Q: What does ML-r2SCAN with HSE06's shift give for amorphous Pb37Si17Se46 (remark: a learned potential made the glass; this method failed a lab check)?
A: The estimated Tauc optical gap is 1.25 eV.

Task: estimate the ML-r2SCAN+D3 result for amorphous Sb22Te54Se24 (remark: a learned potential made the glass).
Answer: energy of formation per atom -0.01 eV/atom